Surrogate-model predictions:

Calculations on interstitial H in Be2GeO4 in Pnma with an ML model of the study of a defect (r2SCAN, against HSE06's band edges) (remark: further charges may be stable) yield a defect's formation energy in mid-gap, under the growth that favours it of 1.07 eV.
With ML-r2SCAN with HSE06 band edges, we obtain for Pd on Ta's site in Ba3MgTa2O9 in P-3m1 (in the growth that favours it most) (remark: further charges may be stable) a formation energy with Fermi level in mid gap of 0.17 eV.
Calculations on Pr on Hg's site in Hg5SeS4 in I-4m2 (in the growth that favours it most) with ML-r2SCAN with HSE06 band edges (remark: further charges may be stable) yield a formation energy with Fermi level in mid gap of 0.52 eV.
Calculations on a calcium-on-yttrium substitution in Ba₃YBi₃ in #64 with an ML model of the study of a defect (r2SCAN+rVV10, against HSE06's band edges) (remark: further charges may be stable) yield a defect's formation energy in mid-gap, under the growth that favours it of 0.42 eV.
With ML-r2SCAN+rVV10 with HSE06 band edges, we obtain for interstitial Bi in Zr3Pt3Bi4 in I-43d (in the growth that favours it most) (remark: further charges may be stable) a formation energy with Fermi level in mid gap of 3.67 eV.
Calculations on copper at an interstitial site in cobalt(II) sulfide in #84 with an ML model of the study of a defect (r2SCAN, against HSE06's band edges) (remark: further charges may be stable) yield a defect's formation energy in mid-gap, under the growth that favours it of 0.63 eV.
Calculations on N on S's site in Cu2CdSnSe3S in Cm (in the growth that favours it most) with ML-r2SCAN with HSE06 band edges (remark: further charges may be stable) yield a formation energy with Fermi level in mid gap of 2.93 eV.
Calculations on interstitial O in Pb2OsO4 in P42/mbc (in the growth that favours it most) with ML-r2SCAN with HSE06 band edges (remark: further charges may be stable) yield a formation energy with Fermi level in mid gap of 1.01 eV.
Calculations on antisite oxygen on the antimony sublattice in BiSb₇O₁₂ in #161 (growth conditions most conducive to defect formation) with ML-r2SCAN+rVV10 with HSE06 band edges (remark: further charges may be stable) yield a formation energy with Fermi level in mid gap of 2.80 eV.
Calculations on a potassium-on-barium substitution in BaZn(BO₃)F in #174 (growth conditions most conducive to defect formation) with ML-r2SCAN with HSE06 band edges (remark: further charges may be stable) yield a formation energy with Fermi level in mid gap of 0.07 eV.
Calculations on a nitrogen-on-selenium substitution in Cu₂ZnGeSe₂S₂ in #31 (growth conditions most conducive to defect formation) with ML-r2SCAN with HSE06 band edges (remark: further charges may be stable) yield a formation energy with Fermi level in mid gap of 2.43 eV.
With an ML model of the study of a defect (r2SCAN, against HSE06's band edges), we obtain for a thallium-on-gallium substitution in lithium hexafluorogallate in #14 (remark: further charges may be stable) a defect's formation energy in mid-gap, under the growth that favours it of 0.80 eV.
Calculations on lithium at an interstitial site in Cu₂CdSnSe₂S₂ in #5 (growth conditions most conducive to defect formation) with ML-r2SCAN with HSE06 band edges (remark: further charges may be stable) yield a formation energy with Fermi level in mid gap of 0.66 eV.
Calculations on a germanium-on-sulfur substitution in RhSiS₃ in #148 (growth conditions most conducive to defect formation) with ML-r2SCAN+rVV10 with HSE06 band edges (remark: further charges may be stable) yield a formation energy with Fermi level in mid gap of 2.08 eV.
Calculations on a strontium vacancy in SrNd₂Al₂O₇ in #63 (growth conditions most conducive to defect formation) with ML-r2SCAN with HSE06 band edges (remark: further charges may be stable) yield a formation energy with Fermi level in mid gap of 0.91 eV.
With an ML model of the study of a defect (r2SCAN, against HSE06's band edges), we obtain for hydrogen at an interstitial site in silicon carbide in #216 (remark: further charges may be stable) a defect's formation energy in mid-gap, under the growth that favours it of 2.38 eV.
Calculations on an aluminum-on-silicon substitution in Si₃P₄ in #215 (growth conditions most conducive to defect formation) with ML-r2SCAN with HSE06 band edges (remark: further charges may be stable) yield a formation energy with Fermi level in mid gap of 0.81 eV.
With an ML model of the study of a defect (r2SCAN+rVV10, against HSE06's band edges), we obtain for copper at an interstitial site in tin monosulfide in #63 (remark: further charges may be stable) a defect's formation energy in mid-gap, under the growth that favours it of 0.83 eV.
Calculations on an indium-on-silicon substitution in distrontium silicide in #62 (growth conditions most conducive to defect formation) with ML-r2SCAN with HSE06 band edges (remark: further charges may be stable) yield a formation energy with Fermi level in mid gap of 0.45 eV.
With ML-r2SCAN+rVV10 with HSE06 band edges, we obtain for a germanium-on-sulfur substitution in Zn₄(P₂S₆)₃ in #12 (growth conditions most conducive to defect formation) (remark: further charges may be stable) a formation energy with Fermi level in mid gap of 2.14 eV.
With ML-r2SCAN+rVV10 with HSE06 band edges, we obtain for interstitial O in WMoS4 in Amm2 (in the growth that favours it most) (remark: further charges may be stable) a formation energy with Fermi level in mid gap of 2.32 eV.
With ML-r2SCAN+rVV10 with HSE06 band edges, we obtain for a tantalum-on-zirconium substitution in zirconium disulfide in #164 (growth conditions most conducive to defect formation) (remark: further charges may be stable) a formation energy with Fermi level in mid gap of -0.04 eV.
Calculations on a barium-on-potassium substitution in KNaCuP in #11 (growth conditions most conducive to defect formation) with ML-r2SCAN with HSE06 band edges (remark: further charges may be stable) yield a formation energy with Fermi level in mid gap of 0.40 eV.
With ML-r2SCAN with HSE06 band edges, we obtain for a tin self-interstitial in strontium orthostannate in #139 (growth conditions most conducive to defect formation) (remark: further charges may be stable) a formation energy with Fermi level in mid gap of 3.44 eV.